{"formula": "Hf2O12RbSb3", "sg": "#167", "case": "neutral vacancy on the rubidium sublattice, in the rubidium-rich limit", "xc": "ML-DFT (r2SCAN)", "ΔEf [eV]": 5.72}
{"formula": "AgBaF6Rh", "sg": "#149", "case": "neutral vacancy on the fluorine sublattice, in the fluorine-rich limit", "xc": "ML-DFT (r2SCAN)", "ΔEf [eV]": 3.97}
{"formula": "Ra2Se4Si", "sg": "#11", "case": "neutral vacancy on the radium sublattice, in the radium-rich limit", "xc": "ML-r2SCAN+rVV10", "ΔEf [eV]": 6.93}
{"formula": "AlZn3", "sg": "#59", "case": "neutral vacancy on the zinc sublattice, in the zinc-rich limit", "xc": "ML-DFT (r2SCAN)", "ΔEf [eV]": 0.03}
{"formula": "Bi2Ca3P2Pa", "sg": "#15", "case": "neutral vacancy on the phosphorus sublattice, in the phosphorus-rich limit", "xc": "ML-r2SCAN+rVV10", "ΔEf [eV]": 3.29}
{"formula": "InMo2O8Sc", "sg": "#164", "case": "neutral vacancy on the oxygen sublattice, in the oxygen-rich limit", "xc": "ML-r2SCAN+U", "ΔEf [eV]": 5.08}
{"formula": "Ag2Al5Sn5", "sg": "#47", "case": "neutral vacancy on the aluminum sublattice, in the aluminum-rich limit", "xc": "ML-DFT (r2SCAN)", "ΔEf [eV]": -0.04}
{"formula": "MgO4TbY", "sg": "#82", "case": "neutral vacancy on the oxygen sublattice, in the oxygen-rich limit", "xc": "ML-r2SCAN+U", "ΔEf [eV]": 6.76}
{"formula": "LaCoPdSi2", "sg": "I-4m2", "case": "neutral Co vacancy, Co-rich", "xc": "ML-DFT (r2SCAN)", "ΔEf [eV]": 1.05}
{"formula": "Bi4O14PdPt3", "sg": "#9", "case": "neutral vacancy on the oxygen sublattice, in the oxygen-rich limit", "xc": "ML-DFT (r2SCAN)", "ΔEf [eV]": 1.30}
{"formula": "HfO9Si3Sr", "sg": "#188", "case": "neutral vacancy on the oxygen sublattice, in the oxygen-rich limit", "xc": "ML-DFT (r2SCAN)", "ΔEf [eV]": 5.97}
{"formula": "Zn3Be6SeS8", "sg": "Imm2", "case": "neutral S vacancy, S-rich", "xc": "ML-r2SCAN+rVV10", "ΔEf [eV]": 4.01}
{"formula": "NiO4Si", "sg": "#8", "case": "neutral vacancy on the oxygen sublattice, in the oxygen-rich limit", "xc": "ML-DFT (r2SCAN)", "ΔEf [eV]": 0.90}
{"formula": "Ca2FeMoO6", "sg": "P21/c", "case": "neutral O vacancy, O-rich", "xc": "ML-DFT (r2SCAN)", "ΔEf [eV]": 4.61}
{"formula": "AgO7SbSe2", "sg": "#63", "case": "neutral vacancy on the antimony sublattice, in the antimony-rich limit", "xc": "ML-r2SCAN+rVV10", "ΔEf [eV]": 6.95}
{"formula": "Ta5Sc2N3", "sg": "R-3m", "case": "neutral Sc vacancy, Sc-rich", "xc": "ML-DFT (r2SCAN)", "ΔEf [eV]": 3.70}
{"formula": "Bi2N3Ti5", "sg": "#166", "case": "neutral vacancy on the nitrogen sublattice, in the nitrogen-rich limit", "xc": "ML-DFT (r2SCAN)", "ΔEf [eV]": 3.05}
{"formula": "NaLiGa2Te4", "sg": "I-4", "case": "neutral Ga vacancy, Ga-rich", "xc": "ML-DFT (r2SCAN)", "ΔEf [eV]": 2.90}
{"formula": "BaCoO7YZn3", "sg": "#36", "case": "neutral vacancy on the oxygen sublattice, in the oxygen-rich limit", "xc": "ML-r2SCAN+U", "ΔEf [eV]": 3.28}
{"formula": "AgGaS2 (silver gallium sulfide)", "sg": "#122", "case": "neutral vacancy on the silver sublattice, in the silver-rich limit", "xc": "ML-r2SCAN+rVV10", "ΔEf [eV]": 1.01}
{"formula": "Ba5In4S7Te4", "sg": "#44", "case": "neutral vacancy on the barium sublattice, in the barium-rich limit", "xc": "ML-r2SCAN+rVV10", "ΔEf [eV]": 7.03}
{"formula": "MgCdZn2Te4", "sg": "I-42m", "case": "neutral Te vacancy, Te-rich", "xc": "ML-r2SCAN+rVV10", "ΔEf [eV]": 3.16}
{"formula": "In6Ni4Pt6SSb3Zr10", "sg": "#1", "case": "neutral vacancy on the indium sublattice, in the indium-rich limit", "xc": "ML-DFT (r2SCAN)", "ΔEf [eV]": 3.16}
{"formula": "GaGeTi6", "sg": "#225", "case": "neutral vacancy on the germanium sublattice, in the germanium-rich limit", "xc": "ML-DFT (r2SCAN)", "ΔEf [eV]": 4.10}
{"formula": "CuS3Si", "sg": "#51", "case": "neutral vacancy on the silicon sublattice, in the silicon-rich limit", "xc": "ML-r2SCAN+rVV10", "ΔEf [eV]": 3.68}
{"formula": "CrLa3O6Se3W", "sg": "#176", "case": "neutral vacancy on the tungsten sublattice, in the tungsten-rich limit", "xc": "ML-DFT (r2SCAN)", "ΔEf [eV]": 10.67}
{"formula": "CoSc2Sn", "sg": "#44", "case": "neutral vacancy on the scandium sublattice, in the scandium-rich limit", "xc": "ML-DFT (r2SCAN)", "ΔEf [eV]": 1.58}
{"formula": "Ba2Pd5Sb4", "sg": "#69", "case": "neutral vacancy on the antimony sublattice, in the antimony-rich limit", "xc": "ML-DFT (r2SCAN)", "ΔEf [eV]": 1.38}
{"formula": "CdCu2O4Sn", "sg": "#121", "case": "neutral vacancy on the cadmium sublattice, in the cadmium-rich limit", "xc": "ML-r2SCAN+rVV10", "ΔEf [eV]": 2.29}
{"formula": "LiNi3O6", "sg": "#8", "case": "neutral vacancy on the oxygen sublattice, in the oxygen-rich limit", "xc": "ML-DFT (r2SCAN)", "ΔEf [eV]": 1.06}
{"formula": "Ge2SrZn", "sg": "#63", "case": "neutral vacancy on the strontium sublattice, in the strontium-rich limit", "xc": "ML-DFT (r2SCAN)", "ΔEf [eV]": 2.93}
{"formula": "Sr2MnTe3", "sg": "Pnma", "case": "neutral Mn vacancy, Mn-rich", "xc": "ML-r2SCAN+rVV10", "ΔEf [eV]": 2.27}